Estimates, from a fitted model

ML-estimated longitudinal speed of sound [km/s]
ordered YI₀.₂₅Cl₀.₇₅O, 4.15
Ba₀.₉₂Ni₄Sb₉.₄Sn₂.₆, 4.18
Ho₆Mg₂Fe, 3.36
Cu₀.₈₅Ag₀.₁₅InTe₂, 3.47
Mg₂Si₀.₄₆₀₆Ca₀.₀₂₉₄Sn₀.₅Bi₀.₀₁, 5.9
Dy₀.₇₅Pr₀.₂₅, 2.91
InMo₂, 5.4
Rb2CuAs2O7, 3.93